Output of a DFT surrogate for known or invented materials (not calculations)

rhombohedral strontium calcium yttrium sulfide SrCaY₄S₈ in R3m by ML-DD-r²SCANH with spin-orbit coupling => predicted band-gap energy 4.27 eV
rhombohedral lithium zinc nitride Li₄ZnN₂ in R-3m by ML-HSE06 => predicted band-gap energy 2.14 eV
monoclinic HgNp(PS₄)₂ in C2/m by ML-HSE06 => predicted band-gap energy 2.04 eV
tetragonal titanium tantalum platinum nitride Ti₂TaPtN in P4/mmm by ML-HSE06 => predicted band-gap energy 0.00 eV
orthorhombic Ge₃Sb₄ in Pnma by ML-HSE06 => predicted band-gap energy 0.28 eV
Ni6PbGe in P-6m2 by ML-HSE06 => predicted band-gap energy 0.00 eV
monoclinic Eu₃TeO₇ in Pm by ML-HSE06 => predicted band-gap energy 0.06 eV
tetragonal scandium indium nitride Sc₃InN₄ in P4/nmm by ML-HSE06 => predicted band-gap energy 0.93 eV
Sc5SbSe5 in P1 by ML-HSE06 => predicted band-gap energy 0.00 eV
C12H14I2N2 in P21/c by ML-HSE06 => predicted band-gap energy 3.27 eV
hexagonal indium monosulfide (InS) in P6₃/mmc by ML-HSE06+D3 => predicted band-gap energy 1.66 eV
triclinic Tl₈SnSe₆S₂ in P-1 by ML-DD-r²SCANH with spin-orbit coupling => predicted band-gap energy 1.01 eV
Al2Zr8O19 in P-4m2 by ML-GW (G₀W₀@r²SCAN) => predicted band-gap energy 5.15 eV
cubic SrAcGaTiO₆ in F-43m by ML-HSE06 => predicted band-gap energy 4.88 eV
orthorhombic Zr-Ru-Ir-Ga compound ZrRuIrGa in Pmmm by ML-HSEsol => predicted band-gap energy 0.00 eV
rhombohedral lithium tantalum niobium oxide Li₈TaNb₇O₂₄ in R3 by ML-G0W0 with spin-orbit coupling => predicted band-gap energy 5.39 eV
monoclinic C₂H₇AgN₆O in P2₁/c by ML-HSE06 => predicted band-gap energy 4.55 eV
triclinic ScSeTe in P-1 by ML-GW (G₀W₀@r²SCAN) => predicted band-gap energy 1.10 eV
monoclinic NdY₃Sc₃BiO₁₂ in Cc by ML-DD-r²SCANH with spin-orbit coupling (remark: 4f levels left out) => predicted band-gap energy 5.20 eV
Ga3Te3I in Pnma by ML-HSE06 => predicted band-gap energy 1.97 eV
AgGe2S3 in P-3c1 by ML-HSE06 => predicted band-gap energy 0.17 eV
tetragonal magnesium cadmium selenide MgCdSe₂ in P-4m2 by an ML model of an optimally tuned hybrid with spin-orbit coupling => predicted band-gap energy 3.08 eV
rhombohedral Mg₃Zn₃B₂N₆ in R3m by ML-HSE06 => predicted band-gap energy 1.94 eV
tetragonal RbAl₇O₂N₆ in I-4m2 by ML-HSE06 => predicted band-gap energy 4.71 eV